formula, symmetry, method, distance to the next valence band [eV]
Mg5Te4O, R3m, ML-r2SCAN+rVV10, 0.004